# Predictions of a model fitted to DFT for possibly hypothetical materials

We ran ML-r2SCAN on the (001) facet of molybdenum monoboride (space group Pnma) and found that its E_surf is 3.02 J m-2.
We ran ML-r2SCAN with HSE06 band edges on tungsten in contact with β-Ga2O3 (001) (remark: this method failed a lab check) and found that its electron barrier height is 0.25 eV.